Formula & Functional & Remark & Density [g/cm^3] \\
\hline
amorphous W38As33Te29 & ML-r²SCAN+rVV10 & a learned potential made the glass & 9.15 \\
amorphous La48Nb31Hf21 oxide & ML-r²SCAN+rVV10 & a learned potential made the glass & 6.38 \\
amorphous antimony-tellurium-sulfur (26 at.% Sb, 37 at.% Te and 37 at.% S) & ML-r²SCAN+rVV10 & a learned potential made the glass & 4.86 \\
amorphous Ge$_{18.2}$Bi$_{15.7}$Ta$_{1.8}$O$_{64.3}$ & ML-r²SCAN+rVV10 & a learned potential made the glass & 6.56 \\
cobalt-boron-phosphorus glass (61 at.% Co, 27 at.% B and 12 at.% P) & ML-DFT (r2SCAN) & a learned potential made the glass & 7.57 \\
amorphous arsenic-antimony-selenium (17 at.% As, 70 at.% Sb and 13 at.% Se) & ML-r²SCAN+rVV10 & a learned potential made the glass & 5.87 \\
amorphous titanium-tin-antimony (45 at.% Ti, 13 at.% Sn and 42 at.% Sb) & ML-r²SCAN+rVV10 & a learned potential made the glass & 6.03 \\
amorphous Si78Ca18Zr4 oxide & ML-r²SCAN+rVV10 & a learned potential made the glass & 2.53 \\
iron-silicon-phosphorus glass (78 at.% Fe, 9 at.% Si and 13 at.% P) & ML-DFT (r2SCAN) & a learned potential made the glass & 7.04 \\
amorphous Ag74Al20Ga6 oxide & ML-r²SCAN+rVV10 & a learned potential made the glass & 6.52 \\
amorphous Mg$_{12}$W$_{9.2}$Si$_{8.2}$Sn$_{4.8}$O$_{65.8}$ & ML-r²SCAN+rVV10 & a learned potential made the glass & 4.71 \\
amorphous indium-antimony-selenium (18 at.% In, 35 at.% Sb and 47 at.% Se) & ML-r²SCAN+rVV10 & a learned potential made the glass & 5.62 \\
amorphous germanium-antimony-selenium (5 at.% Ge, 14 at.% Sb and 81 at.% Se) & ML-r²SCAN+rVV10 & a learned potential made the glass & 4.59 \\
amorphous Ni77Al23 & ML-DFT (r2SCAN) & a learned potential made the glass & 7.59 \\
amorphous Hf53Al24Zr15La8 oxide & ML-r²SCAN+rVV10 & a learned potential made the glass & 7.39 \\
amorphous In43Hf25Te32 & ML-r²SCAN+rVV10 & a learned potential made the glass & 8.13 \\
amorphous B$_{30}$Y$_{10}$O$_{60}$ & ML-r²SCAN+rVV10 & a learned potential made the glass & 3.13 \\
cobalt-aluminum-boron glass (54 at.% Co, 21 at.% Al and 25 at.% B) & ML-DFT (r2SCAN) & a learned potential made the glass & 6.72 \\
amorphous Ge18Sn21Se61 & ML-r²SCAN+rVV10 & a learned potential made the glass & 4.85 \\
amorphous Zn$_{40.1}$Mg$_{4.8}$Sn$_{3.4}$O$_{51.7}$ & ML-r²SCAN+rVV10 & a learned potential made the glass & 5.44 \\
amorphous Al$_{26.8}$Sr$_{12.1}$Ti$_{2.9}$O$_{58.2}$ & ML-r²SCAN+rVV10 & a learned potential made the glass & 3.50 \\
amorphous zirconium-silicon (59 at.% Zr and 41 at.% Si) & ML-DFT (r2SCAN) & a learned potential made the glass & 5.63 \\
calcium-tantalum-tungsten glass (57 at.% Ca, 26 at.% Ta and 17 at.% W) & ML-DFT (r2SCAN) & a learned potential made the glass & 5.24 \\
amorphous In$_{26}$Si$_{11.7}$O$_{62.3}$ & ML-r²SCAN+rVV10 & a learned potential made the glass & 5.50 \\
amorphous Sb51La15S34 & ML-r²SCAN+rVV10 & a learned potential made the glass & 5.36 \\
amorphous Sn$_{14.4}$In$_{10.8}$W$_{7.5}$O$_{67.4}$ & ML-r²SCAN+rVV10 & a learned potential made the glass & 6.73 \\
amorphous In63Al26Zn11 oxide & ML-r²SCAN+rVV10 & a learned potential made the glass & 5.91 \\
amorphous B$_{22.6}$Hf$_{14.5}$O$_{62.9}$ & ML-r²SCAN+rVV10 & a learned potential made the glass & 5.30 \\
amorphous Y$_{14.6}$Si$_{11.6}$La$_{9.3}$Zr$_{1.9}$O$_{62.7}$ & ML-r²SCAN+rVV10 & a learned potential made the glass & 4.82 \\
amorphous cobalt-aluminum-iron-silicon (30 at.% Co, 18 at.% Al, 12 at.% Fe and 40 at.% Si) & ML-DFT (r2SCAN) & a learned potential made the glass & 5.67 \\
amorphous indium-germanium-selenium (30 at.% In, 31 at.% Ge and 39 at.% Se) & ML-r²SCAN+rVV10 & a learned potential made the glass & 5.52 \\
amorphous Si$_{33.8}$Al$_{3.8}$O$_{40.6}$N$_{21.8}$ & ML-r²SCAN+rVV10 & a learned potential made the glass & 2.64 \\